Predictions of a model fitted to DFT (not first-principles results).

At the ML-r²SCAN+rVV10 with HSE06 band edges level, the ZnS (100) [F-43m]/Ga2AsP (100) [P-4m2] [zincblende (110)] heterojunction shows a ΔEv (ZnS relative to Ga2AsP) of -1.3 eV.